| Compound | Symmetry | Case | Theory | Remark | Result |
|---|---|---|---|---|---|
| Hf2Ti6Rh | C2/m, no. 12 | (13-1) facet | ML-r2SCAN | - | work function 3.97 eV |
| a-ZnO-WO3-GeO2-In2O3 (molar ratio 51.3:27.2:16.8:4.7) | - | - | ML-r²SCAN+rVV10 | a learned potential made the glass | density 5.86 g/cm³ |